Surrogate-model predictions

## Fm-3m Pt(111) on I-42d CuGaTe2(110)
estimated r²SCAN+rVV10 results
remark: this method failed a lab check: work of separation
work of separation W_sep: 2.03 J m⁻²

## orthorhombic Co2Si(101)/tetragonal AgAlSe2(110)
estimated r²SCAN+rVV10 results
remark: this method failed a lab check: work of separation
work of separation W_sep: 2 J m⁻²

## Pnma SrIn2O4(001) on Pm-3m CsPbF3(100)
estimated r²SCAN+rVV10 results
work of separation W_sep: 1.02 J m⁻²

## hexagonal AlB2(0001)/cubic NdCd(110)
estimated r²SCAN+rVV10 results
work of separation W_sep: 2.84 J m⁻²

## hexagonal LaZn5(10-10)/tetragonal OsAl2(001)
estimated r²SCAN+rVV10 results
remark: this method failed a lab check: work of separation
work of separation W_sep: 2.37 J m⁻²

## orthorhombic GdScO3(100)/orthorhombic Bi2S3(100)
estimated r²SCAN+rVV10 results
work of separation W_sep: 0.68 J m⁻²

## cubic Ag(110)/rhombohedral PdCoO2(01-15)
estimated r²SCAN+rVV10 results
work of separation W_sep: 1.94 J m⁻²

## tetragonal Mn2Au(001)/hexagonal PtSn(10-11)
estimated r²SCAN+rVV10 results
work of separation W_sep: 3.13 J m⁻²

## Al3Sc(111) on Nb2C(01−11) (anti-CdI2 structure)
estimated r²SCAN+rVV10 results
remark: this method has passed no lab check, and failed one on pairs that react
work of separation W_sep: 3.07 J m⁻²

## cubic PbS(110)/rhombohedral RbLuO2(0001)
estimated r²SCAN+rVV10 results
work of separation W_sep: 0.37 J m⁻²

## hexagonal MoP(0001)/cubic YSb(100)
estimated r²SCAN+rVV10 results
work of separation W_sep: 2.68 J m⁻²

## cubic InSb(100)/cubic Ca3SnO(100)
estimated r²SCAN+rVV10 results
work of separation W_sep: 1.05 J m⁻²

## cubic LaS(100)/cubic Li3Sb(100)
estimated r²SCAN+rVV10 results
remark: this method failed a lab check: work of separation
work of separation W_sep: 0.93 J m⁻²

## orthorhombic Ti6Ge5(010)/hexagonal HfB2(10-11)
estimated r²SCAN+rVV10 results
work of separation W_sep: 3.38 J m⁻²

## I4/mmm TiAl3(001) on Pm-3m Ba3SnO(110)
estimated r²SCAN+rVV10 results
work of separation W_sep: 1.12 J m⁻²

## hexagonal Zr(0001)/hexagonal LaZn5(0001)
estimated r²SCAN+rVV10 results
work of separation W_sep: 3.81 J m⁻²

## Pd2Si(10−11) (Fe2P structure) with a NiAl(110) overlayer
estimated r²SCAN+rVV10 results
remark: this method has passed no lab check, and failed one on pairs that react
work of separation W_sep: 2.95 J m⁻²

## cubic Li3Sb(110)/tetragonal CdSiAs2(110)
estimated r²SCAN+rVV10 results
work of separation W_sep: 0.91 J m⁻²

## cubic ThGe(100)/orthorhombic Cu3Sn(001)
estimated r²SCAN+rVV10 results
work of separation W_sep: 1.88 J m⁻²

## cubic NiSi2(111)/cubic Ta(100)
estimated r²SCAN+rVV10 results
work of separation W_sep: 4.21 J m⁻²

## cubic Na(111)/cubic Ti3AlN(110)
estimated r²SCAN+rVV10 results
work of separation W_sep: 1.17 J m⁻²

## Si-terminated CoSi(111) (FeSi structure) with an Al3Sc(111) overlayer
estimated r²SCAN+rVV10 results
remark: this method has passed no lab check, and failed one on pairs that react
work of separation W_sep: 3.27 J m⁻²

## tetragonal CuInS2(101)/cubic Ge(110)
estimated r²SCAN+rVV10 results
work of separation W_sep: 1.24 J m⁻²

## cubic SrS(100)/triclinic Nb2Se9(001)
estimated r²SCAN+rVV10 results
work of separation W_sep: 0.43 J m⁻²

## rhombohedral LiPb(01-12)/cubic NaBr(110)
estimated r²SCAN+rVV10 results
remark: this method failed a lab check: work of separation
work of separation W_sep: 0.41 J m⁻²

## orthorhombic Zr3AlN(001)/tetragonal Pd4Se(100)
estimated r²SCAN+rVV10 results
work of separation W_sep: 4.72 J m⁻²

## TiSi(001) (FeB structure) with a TiAl(101) overlayer
estimated r²SCAN+rVV10 results
remark: this method has passed no lab check, and failed one on pairs that react
work of separation W_sep: 3.05 J m⁻²

## Pm-3m NdCd(100) on F-43m BeS(100)
estimated r²SCAN+rVV10 results
remark: this method failed a lab check: work of separation
work of separation W_sep: 2.01 J m⁻²

## B-terminated Mo2B(001) (CuAl2 structure) with an Ag(001) overlayer
estimated r²SCAN+rVV10 results
remark: this method has passed no lab check, and failed one on pairs that react
work of separation W_sep: 2.46 J m⁻²

## rhombohedral LiPb(01-12)/tetragonal W5Si3(110)
estimated r²SCAN+rVV10 results
work of separation W_sep: 2.05 J m⁻²

## tetragonal Co2B(110)/hexagonal NiSb(10-11)
estimated r²SCAN+rVV10 results
work of separation W_sep: 3.82 J m⁻²

## hexagonal Co(0001)/orthorhombic Pt3Ge2(001)
estimated r²SCAN+rVV10 results
work of separation W_sep: 2.66 J m⁻²